Q: What does ML-HSE06 give for BaSrMn2O6 in Cm?
A: The estimated band gap is 2.98 eV.

Task: estimate the ML-HSE06 result for CsRbPt in P6_3/mmc.
Answer: estimated band gap 2.04 eV